Approximate values from a learned model (not simulated directly):

ML-r2SCAN gives La2SbPt in #38 a states at Fermi level with spin-orbit coupling of 0.633 per eV per atom.

ML-r2SCAN gives NpNb7Sb8 in #225 a size of the spin polarisation at Fermi level of 0.9 %.

ML-r2SCAN gives TiV3Mo4 in P4/mmm a permittivity at 633 nm (ε1) of -1.6.

ML-r2SCAN+U shifted to the HSE06 gap gives SrCrO3 in #127 a predicted onset above band gap of 0.188 eV.